Surrogate-model predictions

estimated r2SCAN meta-GGA predicts that interstitial N diffusion in corundum Al<sub>2</sub>O<sub>3</sub> (1+ charge state) has a migration barrier of 2.57 eV.
ML-HSE06 hybrid DFT predicts that interstitial P diffusion in hexagonal La<sub>2</sub>O<sub>3</sub> (1+ charge state) has a migration barrier of 1.21 eV.
ML-estimated r2SCAN meta-GGA predicts that diffusion of the Bi<sub>Si</sub>-V<sub>Si</sub> complex in 4H-SiC (neutral charge state) has a migration barrier of 5.17 eV.
surrogate r2SCAN meta-GGA gives interstitial Ge diffusion in α-quartz SiO<sub>2</sub> (2- charge state) a migration barrier of 0.93 eV.
ML-predicted r2SCAN meta-GGA gives Cl migration by the vacancy mechanism in C (Fd-3m) (diamond-cubic, on C's site, paired with a vacancy of C, charge -1) a migration barrier of 6.84 eV.
ML-estimated HSE06 hybrid DFT predicts that W migration by the interstitial mechanism in TiO2 (P42/mnm) (rutile, charge +2) has a migration barrier of 1.83 eV.
ML-HSE06 hybrid DFT gives Si migration by the interstitial mechanism in ZnTe (F-43m) (zinc-blende, charge +1) a migration barrier of 0.64 eV.
ML-estimated r2SCAN meta-GGA predicts that interstitial Co diffusion in monoclinic ZrO<sub>2</sub> (3+ charge state) has a migration barrier of 3.51 eV.
ML-estimated r2SCAN meta-GGA predicts that interstitial He diffusion in zinc-blende CdTe (neutral charge state) has a migration barrier of 0.55 eV.